Machine-learning estimates, not calculations

We ran surrogate r2SCAN+rVV10 on Pnnm FeAs2(010) on Fm-3m MgO(100) and found that its ideal work of separation (W_sep) is 0.47 J/m².
We ran surrogate r2SCAN+rVV10 on rhombohedral perovskite LaCuO3(11-20) on a tetragonal WSi2(101) substrate and found that its ideal work of separation (W_sep) is 3.58 J/m².
We ran surrogate r2SCAN+rVV10 on cubic PtAl(111) on a trigonal SrZn2P2(0001) substrate (remark: this method failed a lab check: work of separation) and found that its ideal work of separation (W_sep) is 2.31 J/m².
We ran surrogate r2SCAN+rVV10 on hexagonal PdTe(10-10) on a hexagonal Re(0001) substrate and found that its ideal work of separation (W_sep) is 2.61 J/m².
We ran surrogate r2SCAN+rVV10 on C2/m TiO(201) on P4/nmm SrHCl(001) (remark: this method failed a lab check: work of separation) and found that its ideal work of separation (W_sep) is 0.46 J/m².
We ran surrogate r2SCAN+rVV10 on FeB-type TiB(001) on a hexagonal Ru(10-10) substrate and found that its ideal work of separation (W_sep) is 5.35 J/m².
When tetragonal Y2BiO2(001) on a skutterudite IrAs3(100) substrate is calculated with surrogate r2SCAN+rVV10 (remark: this method failed a lab check: work of separation), the ideal work of separation (W_sep) is 2.63 J/m².
When P63/mmc Cd(10-11) on P4/nmm PrOI(001) is calculated with surrogate r2SCAN+rVV10 (remark: this method failed a lab check: work of separation), the ideal work of separation (W_sep) is 0.25 J/m².